Output of a DFT surrogate for real and hypothetical materials:

formula; space group; system; method; remark; result
BiTaOF6; Aem2; F vacancy hopping, ion charge: -1, path: the easiest; ML-HSE06 on a learned potential's paths; -; diffusion energy barrier 0.30 eV
Ba2HoBiO6; Fm-3m; -; ML-HSE06; -; ε_inf 4.13
Ba2(CO3)F2; Pbcn; F migration by the vacancy mechanism, charge: -1, path: the easiest; ML-r2SCAN on a learned potential's paths; -; diffusion energy barrier 0.38 eV
ZrGe4PbW2O14; P2_1; (10-1)-oriented surface; ML-r2SCAN+rVV10; -; surface energy γ 0.72 J/m²
InTaO4; P2/c; O vacancy hopping, ion charge: -2, path: the easiest; ML-HSE06 on a learned potential's paths; -; diffusion energy barrier 1.24 eV
SrRhMg3; P4/nmm; interstitial Mg diffusion, path: the easiest; ML-r2SCAN on a learned potential's paths; -; diffusion energy barrier 0.37 eV
β-In0.25Al0.75GaO3–β-Al0.5In0.25Ga1.25O3 heterointerface, coherently strained to (001)-oriented β-Ga2O3; -; -; an ML model of a dielectric-dependent hybrid with spin–orbit coupling; this method failed a lab check; valence-band edge of β-Al0.75In0.25GaO3 above that of β-Al0.5In0.25Ga1.25O3 -0.09 eV
MgTi2O2(PO4)2; P21/c; Pm on Mg's site; ML-r2SCAN with HSE06 band edges; "further charges may be stable; 4f levels left out"; donor level (+/0) above E_v 4.00 eV
V3Ir/AlGaN2(10-10) contact; -; -; ML-r2SCAN; -; specific interfacial energy 1.97 J/m²
a-SiO2/a-HfO2 interface with Cs–Na oxide interlayer (cation ratio 50:50); -; -; ML-r2SCAN; "a learned potential made the glass; this method failed a lab check; the HfO2 is largely crystalline"; ΔV_th -2.055 V
InAsO4; Cmmm; -; ML-r2SCANh; without LO-TO splitting; highest optical phonon frequency at Γ 814 cm⁻¹
TiScSi6; P4/mmm; -; ML-r2SCAN; -; B_0 119 GPa
SrCaHf7O16; R3; (21-34) surface; an ML model of the study of adsorption in HSE06 (starting from r2SCAN's structures); -; E_ads of OH (HSE06) 1.18 eV
amorphous W60B25Fe15; -; -; ML-r2SCAN; a learned potential made the glass; gravimetric density 15.74 g cm⁻³
Ir(111) deposited on BaF2(111); -; -; ML-r2SCAN+rVV10 with HSE06 band edges; -; barrier height Φ_Bn 4.20 eV
AgAuGa2O4; P-6m2; -; ML-r2SCAN; -; elastic shear modulus 54 GPa
orthorhombic TiSi(001)/trigonal Te(10-10); -; -; ML-r2SCAN+rVV10 with HSE06 band edges; this method failed a lab check; barrier height Φ_Bn 0.32 eV
YBiH2O2; I-42d; temperature: 300; ML-r2SCAN; -; isotropic average of the lattice thermal conductivity tensor at 300 K without isotopic disorder (phonon Boltzmann equation, r2SCAN meta-GGA) 4.5 W m-1 K-1
HfTi3Ru4; Im-3m; -; ML-r2SCAN; -; resistivity ρ at 300 K 5.6 μΩ·cm
cubic Laves phase HfMo2(100) grown on hexagonal MoSe2(0001); -; -; ML-r2SCAN+rVV10; this method failed a lab check; work of separation per unit area 1.74 J/m²
Fdd2 Sr3As4(010) on F-43m GaAs(111)B; -; -; ML-r2SCAN+rVV10 with HSE06 band edges; -; valence-band edge of Sr3As4 above that of GaAs -0.41 eV
H impurity in Ta at T = 850 K; -; -; ML-r2SCAN; -; grain-boundary segregation free energy ΔG_seg -0.59 eV
Si33.2Al2.9O50.5N13.4 glass; -; -; ML-r2SCAN; a learned potential made the glass; predicted energy gap including band tails 4.05 eV
WMo2Al; P4_2/mmc; -; ML-r2SCAN; -; heat of formation -0.17 eV per atom
YScS3; Pnma; -; ML-r2SCAN; -; static k value 21.0
BaSrYWO6; P2; -; ML-r2SCAN+U; -; average electron effective mass 1.06 mₑ
MgZn2Te2Se; P3m1; H at an interstitial site; an ML model of the study of a defect (r2SCAN+rVV10, against HSE06's band edges); further charges may be stable; energy of formation of the defect with the Fermi energy at the gap centre, in the growth limit that favours it 1.74 eV
BaHgP2O7; P-1; -; ML-r2SCAN; -; predicted energy band gap 2.78 eV
amorphous Fe66B26Co8; -; -; ML-r2SCAN; "a learned potential made the glass; the modulus is about 15% above a fully relaxed glass's"; Young's modulus (Y) 193 GPa
Mn2FeRh4Sb; I4/mmm; -; ML-r2SCAN; -; B_0 190 GPa
1L BiOI/Rh(110); -; -; ML-r2SCAN+rVV10 with HSE06 band edges; this method failed a lab check; barrier height Φ_Bn -0.43 eV
orthorhombic LaAsTe(100) grown on trigonal GeO2(10-10); -; -; ML-r2SCAN+rVV10; this method failed a lab check; work of separation per unit area 1.80 J/m²